- Sr3InCl3F6 in P63/m, at 300 K: ML-DFT-r2SCAN median relaxation time of heat-carrying phonons 4.3 ps
- HgGa4As4Se in R3m, at 300 K: ML-r2SCAN+rVV10 median relaxation time of heat-carrying phonons 8.2 ps